Estimates, from a fitted model

For each compound: ML-estimated c-axis length [Å]; ML-estimated Debye temperature [kelvin]; ML-estimated enthalpy of formation from the elements [eV/atom]; ML-estimated melting point [kelvins]; ML-estimated atomic volume Ω [Å³]
europium chromium selenide (Eu$_{6}$Cr$_{2}$Se$_{10}$) (space group P$\bar{6}$2c) 9.1 210 -1.75 1587 25
Mn$_{5}$Ga$_{3}$ intermetallic (space group P6$_{3}$/mcm) 4.96 390 -0.18 1273 13.9
Mn$_{2.8}$SnIr$_{0.2}$ intermetallic (space group P6$_{3}$/mmc) 6.3 300 -0.08 1326 15.5
Rb2Nb6VCl18 (space group R-3) 19.0 210 -1.65 927 23
barium strontium titanium hydride (BaSr$_{2}$Ti$_{2}$H$_{14}$) (space group I4/mmm) 10.8 390 -0.46 1046 10.8
V$_{0.1648}$Nb$_{0.6592}$Zr$_{0.208}$Al$_{0.968}$ intermetallic (space group P4/mmm) 8.8 460 -0.42 1887 16.9
barium iron nickel phosphide (BaFeNiP$_{2}$) (space group I4/mmm) 12.1 350 -0.85 1511 18.6
Cr$_{0.97}$Ge$_{0.03}$AgSe$_{2}$ (space group R3m) 21.6 170 -0.52 1231 21